Ti6TaCu5 (#65) by ML-r²SCAN => absorption of a small sphere in water (700 to 1350 nm) 5.1 μm²/μm³
Y2Zn4CoNi4As2 (#44) by ML-r²SCAN => absorption of a small sphere in water (700 to 1350 nm) 5.3 μm²/μm³
CuSnTe (#12) by ML-r²SCAN+rVV10 => absorption of a small sphere in water (700 to 1350 nm) 3.9 μm²/μm³
ScMg4Rh (#51) by ML-r²SCAN => absorption of a small sphere in water (700 to 1350 nm) 4.7 μm²/μm³
Pt9Al (#189) by ML-r²SCAN => absorption of a small sphere in water (700 to 1350 nm) 2.8 μm²/μm³
MnPt2Ag (#139) by ML-r²SCAN => absorption of a small sphere in water (700 to 1350 nm) 4.3 μm²/μm³
La2Mo4Ge3As (#99) by ML-r²SCAN => absorption of a small sphere in water (700 to 1350 nm) 4.9 μm²/μm³
Ca3Pd2As4 (#12) by ML-r²SCAN => absorption of a small sphere in water (700 to 1350 nm) 6.8 μm²/μm³
La3In2BiPt4 (P63/mmc) by ML-r²SCAN => absorption of a small sphere in water (700 to 1350 nm) 5.9 μm²/μm³
WNi9Hf2 (#123) by ML-r²SCAN => absorption of a small sphere in water (700 to 1350 nm) 2.7 μm²/μm³
Fe9Ni2Pd6Pt5Rh3 (P2/m) by ML-r²SCAN => absorption of a small sphere in water (700 to 1350 nm) 3.9 μm²/μm³
URu3B2 (#191) by ML-r²SCAN => absorption of a small sphere in water (700 to 1350 nm) 3.5 μm²/μm³
ScRh2Al2 (#59) by ML-r²SCAN => absorption of a small sphere in water (700 to 1350 nm) 5.3 μm²/μm³
Nb5Ge2B10MoPb6 (#14) by ML-r²SCAN => absorption of a small sphere in water (700 to 1350 nm) 4.7 μm²/μm³
Zr3Bi (#63) by ML-r²SCAN => absorption of a small sphere in water (700 to 1350 nm) 4.8 μm²/μm³
CaLaAg10 (#47) by ML-r²SCAN => absorption of a small sphere in water (700 to 1350 nm) 3.6 μm²/μm³
Y6Bi5Sb (#12) by ML-r²SCAN+rVV10 => absorption of a small sphere in water (700 to 1350 nm) 3.9 μm²/μm³
Sr4Sc2TlP2Au2 (#2) by ML-r²SCAN+rVV10 => absorption of a small sphere in water (700 to 1350 nm) 7.6 μm²/μm³
Sr2Sc10Ga7Bi3Pt4 (P-4m2) by ML-r²SCAN+rVV10 => absorption of a small sphere in water (700 to 1350 nm) 4.4 μm²/μm³
Y6TmSn2GeTe8 (P4mm) by ML-r²SCAN+rVV10 => absorption of a small sphere in water (700 to 1350 nm) 7.6 μm²/μm³
Sr30La4Si4Ag4Ir5 (P3m1) by ML-r²SCAN => absorption of a small sphere in water (700 to 1350 nm) 8.2 μm²/μm³
Zr3FeGe4Ru4Pt4 (#99) by ML-r²SCAN => absorption of a small sphere in water (700 to 1350 nm) 3.8 μm²/μm³
Sr2LaZr3As2 (#2) by ML-r²SCAN => absorption of a small sphere in water (700 to 1350 nm) 6.4 μm²/μm³
Ti2Ir2Zn (#65) by ML-r²SCAN => absorption of a small sphere in water (700 to 1350 nm) 4.9 μm²/μm³
NdEr2H3Br3 (#143) by ML-r²SCAN+rVV10 => absorption of a small sphere in water (700 to 1350 nm) 10 μm²/μm³
Sc2ZrPd3 (Cmmm) by ML-r²SCAN => absorption of a small sphere in water (700 to 1350 nm) 6.6 μm²/μm³
YbAlRu4Rh6 (#166) by ML-r²SCAN => absorption of a small sphere in water (700 to 1350 nm) 2.4 μm²/μm³
CuAu4Ga (#65) by ML-r²SCAN => absorption of a small sphere in water (700 to 1350 nm) 1.7 μm²/μm³
Pt4Ge8P (#221) by ML-r²SCAN => absorption of a small sphere in water (700 to 1350 nm) 4.6 μm²/μm³
La6Zn4Ni3Bi9F8 (P4/mbm) by ML-r²SCAN => absorption of a small sphere in water (700 to 1350 nm) 4.9 μm²/μm³
La5PSe4 (I4/mmm) by ML-r²SCAN+rVV10 => absorption of a small sphere in water (700 to 1350 nm) 28 μm²/μm³
Ca4Ag3In (R-3m) by ML-r²SCAN => absorption of a small sphere in water (700 to 1350 nm) 4.7 μm²/μm³